Estimates, from a fitted model

# ML-estimated index of refraction; ML-estimated melting point [K]; ML-estimated average atomic volume [Å³]; ML-estimated formation enthalpy [eV/atom]
K2TiZn2GeO7 (Pbca), 1.8 1342 14.0 -2.28
MgBi0.05Te0.95, 2.3 1384 33 -1.02
GeO1.4S0.6, 1.9 1156 17.4 -1.49
Mn8CrO13Cl (Cmc2_1), 2.3 1579 11.5 -2.04
Eu4GeMo2O11, 2.2 1812 13.0 -2.80
K2B10Li6O19, 1.5 1076 10.3 -2.63
BaZn(MnO3)2, 2.3 1613 12.2 -2.23
LiNaMoO4 (P31c), 1.7 1011 13.4 -2.22